Machine-learning estimates, not calculations

[estimated HSE06 hybrid DFT] monoclinic hafnium oxide, Se–Ti complex (Se_O–Ti_Hf) (remark: shallow levels aren't counted): charge-state transition level (2+/0) referenced to the VBM = 1.88 eV